Machine-learning estimates for possibly hypothetical materials (not first-principles results):

compound; symmetry; theory; result
Ga4O7Sr; Pmn21, no. 31; ML-r²SCAN; negative ratio of transverse to axial strain 0.219
Ca24Fe3MnSr8; Amm2, no. 38; ML-r²SCAN; R_min at the reflectivity dip 52.0 %
Al2Ba3Se6; R3, no. 146; ML-r2SCAN+rVV10; E 38.9 GPa
Ge3Li2MgPt4; P-4m2, no. 115; ML-r²SCAN; best-axis ρλ 12.3 ×10⁻¹⁶ Ω m²